Na2GeO3 in Cmc21 by ML-PBEsol → incompressibility 56 GPa
Ba2CrNpS6 in C2/m, monoclinic by ML-r2SCAN → incompressibility 61 GPa
amorphous La40Nb40Ge20 oxide by ML-r²SCAN with HSE06's shift (remark: a learned potential made the glass; this method failed a lab check) → predicted optical gap E_opt from Tauc extrapolation 4.65 eV
Ir3GeSi2 in Pnma, orthorhombic, (201) surface by ML-r2SCAN → electron work function 4.87 eV
SrSnGeO5 in C2/c, monoclinic by ML-r2SCAN → electron effective mass 0.35 mₑ
SbAsAu2O8 in Pm, monoclinic by ML-r2SCAN → low-frequency dielectric constant 9.1
BaZnSi3P4 in P21/m, temperature: 300 by ML-r2SCAN → average lattice thermal conductivity κL at 300 K without isotope scattering (Boltzmann transport equation, r2SCAN) 2.97 W m-1 K-1
Sn3Sb2PtO12 in P21, monoclinic by ML-HSE06 → predicted Eg 1.10 eV
silicon zirconium oxynitride glass (Si0.82Zr0.18O0.781N0.813) by ML-r²SCAN+rVV10 (remark: a learned potential made the glass) → density ρ 3.28 g cm⁻³
K2LiTlF6 in Fm-3m by ML-r2SCAN → electron effective mass 0.83 mₑ
Gd12TiCuBi2Rh5 in Immm, orthorhombic, (110) surface by ML-r2SCAN → surface energy 0.97 J/m^2
RbAsZnS3 in R3m by ML-r2SCAN → enthalpy of formation -0.80 eV per atom
Pnma SrIn2O4(001) on P-6m2 InSe(0001) by ML-r²SCAN+rVV10 with HSE06 band edges → valence band offset Ev(SrIn2O4) − Ev(InSe) -1.13 eV
TiSiO3 in P1, triclinic, (10-2) surface, from the bulk band edges by ML-r2SCAN → ionization potential (IP) 4.43 eV
Pt2ScInTe5 in C2/m, monoclinic, (51-1) surface by ML-r²SCAN+rVV10 → surface energy 0.46 J/m^2
NbCoNiZn in I-4m2 by ML-r2SCAN → direction-averaged coefficient of linear thermal expansion (CLTE) at 300 K 9.6 ×10⁻⁶ K⁻¹